Estimated by a model fitted to DFT

P-62m Pd2Si(0001) on P21/m V2O5(001)
functional: surrogate r2SCAN+rVV10
remark: this method failed a lab check: work of separation
ideal work of separation (W_sep): 1.17 J/m2